Task: estimate the ML-r2SCAN+rVV10 shifted to the HSE06 gap result for C3H4O2N2 (space group C2).
Answer: Abbe number 37.8

Task: estimate the ML-r2SCAN+rVV10 shifted to the HSE06 gap result for C17H10V4O5 (space group P-42m, no. 111).
Answer: Abbe number 8.8

Q: What does ML-r2SCAN+U shifted to the HSE06 gap give for NiVF5 (space group P21/c)?
A: The Abbe number is 47.1.

Task: estimate the ML-r2SCAN shifted to the HSE06 gap result for TlLu7Ta8O32 (space group C2, no. 5).
Answer: Abbe number 35.7

Task: estimate the ML-r2SCAN shifted to the HSE06 gap result for AgWO2(AsO4) (space group P212121, no. 19).
Answer: Abbe number 20.3

Q: What does ML-r2SCAN shifted to the HSE06 gap give for CdTiTeO6 (space group P-31c)?
A: The Abbe number is 26.2.

Task: estimate the ML-r2SCAN+rVV10 shifted to the HSE06 gap result for C15H12AuNO2 (space group P-1, no. 2).
Answer: Abbe number 13.2

Task: estimate the ML-r2SCAN shifted to the HSE06 gap result for CsAlGe6B4S6O14 (space group C2/m, no. 12).
Answer: Abbe number 30.1

Task: estimate the ML-r2SCAN shifted to the HSE06 gap result for Cu3AuF8 (space group P-1, no. 2).
Answer: Abbe number 12.1

Task: estimate the ML-r2SCAN+U shifted to the HSE06 gap result for Li3MnFePdF11 (space group P-1).
Answer: Abbe number 16.1

Q: What does ML-r2SCAN shifted to the HSE06 gap give for Rb2ZrSi3O9 (space group Pnnm, no. 58)?
A: The Abbe number is 61.3.

Q: What does ML-r2SCAN+U shifted to the HSE06 gap give for Rb2HfO3 (space group C2/c, no. 15)?
A: The Abbe number is 43.2.